At the ML-r2SCAN meta-GGA level, Y3TaB7 in Cmcm shows a compression modulus of 168 GPa.

At the ML-HSE06 + SOC level, the ZnxCd1−xSe (x = 0.3125)–GaAs1−xSbx (x = 0.4375) heterointerface on InP(001) (remark: this method failed a lab check) shows a valence band offset (Zn0.3125Cd0.6875Se relative to GaAs0.5625Sb0.4375) of -1.2 eV.

According to ML-r2SCAN meta-GGA, the diamond (110)–IrSi interface has an interface energy of 4.0 J/m2.

At the ML-r2SCAN with HSE06 band edges level, Ba on Ca's site in CaSc2ThO6 in P-1 (in the growth that favours it most) (remark: further charges may be stable) shows an E_form (EF at midgap) of 1.2 eV.

According to ML-r2SCAN meta-GGA, Zr8Nb6Co2N3 in P-4m2 has a G of 80 GPa.

At the ML-r2SCAN meta-GGA level, Pt3Sn on Ge(110) shows an interface energy of -0.3 J/m2.

At the ML-r2SCAN meta-GGA level, GdMgB4Os6 in Pnma shows a G of 120 GPa.

At the ML-r2SCAN meta-GGA level, the (1 -1 0) surface of Ti12Zn6Sn7O44 in P-1 (from the bulk band edges) shows a valence band maximum below the vacuum level of 7.5 eV.